Crystal & Space group & Functional & Hole mass [m₀] \\
\hline
ZnBF5 & Amm2 & ML-r2SCAN meta-GGA & 3.8 \\
Tc3SeBr7 & P3m1 & ML-r2SCAN+rVV10 & 7.8 \\
Zn2TeSe & Cm & ML-r2SCAN+rVV10 & 0.48 \\
Al15ScSr9Te33 & Cccm & ML-r2SCAN+rVV10 & 1.11 \\
C10H11BrClNO3 & P21 & ML-r2SCAN+rVV10 & 9.0 \\
Sc2H3P3O9 & Pnma & ML-r2SCAN meta-GGA & 7.1 \\
BiCaSbO6 & P-31c & ML-r2SCAN meta-GGA & 6.1 \\
CoZnK2F6 & Cm & ML-r2SCAN+U & 17.1 \\
Ba8Bi3AsSe2 & C2 & ML-r2SCAN meta-GGA & 0.92 \\
Sr6O5Cl2 & R-3m & ML-r2SCAN meta-GGA & 5.6 \\
GaH5 & P21/c & ML-r2SCAN+rVV10 & 1.71 \\
C8H12CoN2O4S & Pmc21 & ML-r2SCAN+rVV10 & 12.4 \\
RbHgICl2 & R3m & ML-r2SCAN+rVV10 & 1.20 \\
BaAl2Te4 & I4/m & ML-r2SCAN+rVV10 & 0.66 \\
GaTm5S9 & P-1 & ML-r2SCAN meta-GGA & 1.25 \\
Sr2GeAl2O7 & Pba2 & ML-r2SCAN meta-GGA & 7.1 \\
Ca3TeO4Br2 & Amm2 & ML-r2SCAN+rVV10 & 2.65 \\
SnRbKSeS & P-1 & ML-r2SCAN+rVV10 & 1.75 \\
NH4GeH2O2N & Ibam & ML-r2SCAN+rVV10 & 3.9 \\
Fe4Mn6Ba2K9Cl37 & P-1 & ML-r2SCAN+U+rVV10 & 12.2 \\
AlSc2FeO6 & P31m & ML-r2SCAN+U & 4.6 \\
C10H18MnN2O8 & P21/c & ML-r2SCAN+rVV10 & 19.6 \\
GaIn7Fe6O21 & P63/m & ML-r2SCAN+U & 3.9 \\
C10H14O & Cmc21 & ML-r2SCAN+rVV10 & 7.9 \\